Surrogate-model predictions

formula	method	remark	work of separation [J/m²]
Fm-3m ScSe(100) on Pm-3m SrZrO3(100)	ML-predicted r2SCAN+rVV10	this method failed a lab check: work of separation	0.78
Nb(110)/Pd3Sn(100)	ML-predicted r2SCAN+rVV10	-	4.77
SrNbO3(101)/BaMoO4(001)	ML-predicted r2SCAN+rVV10	this method failed a lab check: work of separation	1.83
NbB2(0001)/LaOF(101)	ML-predicted r2SCAN+rVV10	this method failed a lab check: work of separation	1.4
Al(100)/LaS(100)	ML-predicted r2SCAN+rVV10	-	1.29
C2/m Nb6C5(11-1) on P-3m1 HfS2(0001)	ML-predicted r2SCAN+rVV10	this method failed a lab check: work of separation	1.53
CaUO4(01-12)/Tm2O2S(0001)	ML-predicted r2SCAN+rVV10	-	1.67
Fd-3m LaNi2(111) on Fm-3m ThN(100)	ML-predicted r2SCAN+rVV10	-	1.54
KHoS2(10-14)/BaMgF4(010)	ML-predicted r2SCAN+rVV10	-	0.73
In(101)/BaCu2O2(100)	ML-predicted r2SCAN+rVV10	this method failed a lab check: work of separation	0.97
Ru2Si(010)/Ti(0001)	ML-predicted r2SCAN+rVV10	-	5.38
Ti3B4(001)/CaF2(110)	ML-predicted r2SCAN+rVV10	this method failed a lab check: work of separation	0.97
Fm-3m ThGe(100) on Fdd2 Y3Ge5(001)	ML-predicted r2SCAN+rVV10	-	1.54
Pm-3m LaMg(110) on Pm-3m HfRu(111)	ML-predicted r2SCAN+rVV10	-	3.41
ZrB12(110)/Sr3SiO(100)	ML-predicted r2SCAN+rVV10	this method failed a lab check: work of separation	2.26
W5Si3(100)/KHoS2(0001)	ML-predicted r2SCAN+rVV10	this method failed a lab check: work of separation	0.4